Machine-learning estimates, not calculations

At the ML-r2SCAN+rVV10 level, a Fm-3m ZrN(100)/P2_12_12_1 KAs(001) junction (remark: this method failed a lab check: work of separation) shows a work of separation of 0.49 J/m². At the ML-r2SCAN+rVV10 level, a P6_3/mmc InGaO3(0001)/Pnma Ca3AsN(110) junction shows a work of separation of 1.83 J/m². According to ML-r2SCAN+rVV10, a P4/mmm Ba2Nb5O9(001)/P4_2/mnm MoO2(100) junction has a work of separation of 1.95 J/m². According to ML-r2SCAN+rVV10, P63/mmc Tm(0001) on Pnma NiSi(111) has a work of separation of 3.98 J/m². According to ML-r2SCAN+rVV10, a Pm-3m ScPd3(100)/Pm-3m LaSn3(110) junction has a work of separation of 2.65 J/m². At the ML-r2SCAN+rVV10 level, a P-6m2 MoP(10-10)/P2_1/c Ag2SiS3(001) junction (remark: this method failed a lab check: work of separation) shows a work of separation of 0.71 J/m². At the ML-r2SCAN+rVV10 level, P63mc ZnO(11-20) on C2/c LaNbO4(010) shows a work of separation of 1.5 J/m². According to ML-r2SCAN+rVV10, Im-3m Nb(110) on P-3m1 TiTe2(0001) has a work of separation of 1.87 J/m². According to ML-r2SCAN+rVV10, a Fd-3m ZrW2(110)/P6_3/mmc NbSe2(0001) junction has a work of separation of 2.57 J/m². At the ML-r2SCAN+rVV10 level, I4/mcm Ta5Si3(101) on Pm-3m BaNbO3(111) shows a work of separation of 3.1 J/m². At the ML-r2SCAN+rVV10 level, a Fm-3m TaN(100)/P4/mbm Nb3B2(110) junction shows a work of separation of 3.97 J/m². At the ML-r2SCAN+rVV10 level, P63/mmc Ru(10-10) on R-3m SrCN2(01-12) (remark: this method failed a lab check: work of separation) shows a work of separation of 1.19 J/m². According to ML-r2SCAN+rVV10, P213 OsSi(110) on Pnma CaZrO3(001) has a work of separation of 1.69 J/m². At the ML-r2SCAN+rVV10 level, a Fm-3m LaSe(100)/P-3m1 Ag2F(10-10) junction shows a work of separation of 2.3 J/m². According to ML-r2SCAN+rVV10, Pn-3m SiC2N4(111) on P63mc BeO(0001)A has a work of separation of 1.23 J/m². According to ML-r2SCAN+rVV10, P4/mbm Ta3B2(111) on Im-3m Li(100) has a work of separation of 2.39 J/m². At the ML-r2SCAN+rVV10 level, I4/mcm W2B(101) on P4/mmm FeNi(001) shows a work of separation of 5.07 J/m². At the ML-r2SCAN+rVV10 level, a Fm-3m Co2FeSi(110)/P2_1/c Pb2O3(100) junction (remark: this method failed a lab check: work of separation) shows a work of separation of 2.25 J/m². At the ML-r2SCAN+rVV10 level, Pm-3m FeRh(100) on I4/mcm Zr2Ni(211) shows a work of separation of 4.08 J/m². At the ML-r2SCAN+rVV10 level, the Ti5Si3(10−10)–Ga(010) interface (remark: this method has passed no lab check, and failed one on pairs that react) shows a work of separation of 2.53 J/m². At the ML-r2SCAN+rVV10 level, a Cmcm Y3Ge4(001)/Pnma LaAsTe(001) junction (remark: this method failed a lab check: work of separation) shows a work of separation of 1.07 J/m². At the ML-r2SCAN+rVV10 level, a Pm-3m YB6(110)/I-42d ZnGeAs2(101) junction (remark: this method failed a lab check: work of separation) shows a work of separation of 1.4 J/m². According to ML-r2SCAN+rVV10, a Pm-3m LaZn(110)/I4/mmm Y2BiO2(101) junction has a work of separation of 1.79 J/m². According to ML-r2SCAN+rVV10, a R-3m PtCoO2(0001)/Pnma SrCaGe(100) junction (remark: this method failed a lab check: work of separation) has a work of separation of 3.39 J/m². According to ML-r2SCAN+rVV10, a Fm-3m LaS(100)/P-3m1 Ta2C(01-11) junction has a work of separation of 1.75 J/m². According to ML-r2SCAN+rVV10, a Fm-3m ZrN(100)/R3m MoS2(0001) junction (remark: this method failed a lab check: work of separation) has a work of separation of 1.12 J/m². At the ML-r2SCAN+rVV10 level, a P4/nmm BiOI(001)/Fd-3m MgIn2S4(100) junction shows a work of separation of 0.17 J/m². According to ML-r2SCAN+rVV10, Ta(110) on Mo-ended Mo3Si(110) (A15 structure) (remark: this method has passed no lab check, and failed one on pairs that react) has a work of separation of 4.87 J/m². According to ML-r2SCAN+rVV10, Ir(111) on BaO-ended BaZrO3(001) (cubic perovskite structure) (remark: this method failed a lab check: a work of adhesion's change between two substrates) has a work of separation of 0.94 J/m². According to ML-r2SCAN+rVV10, a Cmcm VB(001)/P-3m1 SrMg2As2(0001) junction (remark: this method failed a lab check: work of separation) has a work of separation of 2.01 J/m². At the ML-r2SCAN+rVV10 level, a Pm-3n Nb3Ge(111)/R-3m Bi2Te3(0001) junction (remark: this method failed a lab check: work of separation) shows a work of separation of 2.15 J/m². According to ML-r2SCAN+rVV10, an I4_1/amd Mo2N(001)/R-3m Sb(01-15) junction has a work of separation of 1.95 J/m².